Neural-network predictions for known or invented materials.

Task: estimate the ML-r²SCAN result for MnCdZn₂S₄ (I4̄2m, no. 121).
Answer: lattice contribution to the thermal conductivity at room temperature (directional average, single isotope per element, r2SCAN + BTE) 13.7 W/(m·K)

Task: estimate the ML model of a learned potential result for a-ScSe₄.
Answer: density ρ 4.13 g cm⁻³

Q: What does ML-r2SCAN and r2SCAN+rVV10 give for TlCl₂·2H₂O (C2/c, no. 15)?
A: The ε_inf is 3.29.

Q: What does ML-r²SCAN give for La-doped Ru at 650 K?
A: The ΔG_seg at grain boundaries is -1.60 eV.

Task: estimate the ML-r2SCAN+rVV10 with HSE06 band edges result for the SnSe₂(0001)/rhombohedral BaTiO₃(112̄0) heterojunction.
Answer: valence band offset of SnSe₂ with respect to BaTiO₃ 0.51 eV

Task: estimate the ML-r2SCAN+rVV10 result for amorphous tantalum hafnium oxide (Ta₀.₆Hf₀.₄O₂.₃) (remark: a learned potential made the glass).
Answer: density ρ 8.30 g cm⁻³

Q: What does ML-r²SCAN give for Mg₂SeS(100) (Pnma, no. 62) (from the bulk band edges)?
A: The valence band maximum below the vacuum level is 6.31 eV.

Q: What does ML-r2SCAN with HSE06 band edges give for antisite phosphorus on the zinc sublattice in Zn₃InPTe₃ (R3m, no. 160) (at the allowed chemical potentials that minimize its formation energy) (remark: further charges may be stable)?
A: The defect formation energy at mid-gap is 2.22 eV.

Task: estimate the ML-r²SCAN result for Ni₂SbGe₂ (P3m1, no. 156).
Answer: estimated energy band gap 0.00 eV

Q: What does ML-r2SCAN+rVV10 give for Nb2Pt3Se8 (Pbam)?
A: The shear modulus μ is 22.0 GPa.

Task: estimate the ML-r²SCAN result for Li2TaO3 (Fddd).
Answer: bulk modulus 123 GPa

Task: estimate the ML-HSE06, on the structure from r2SCAN+rVV10 result for PdPS (Pbcn, no. 60).
Answer: high-frequency dielectric constant (HSE06) 10.8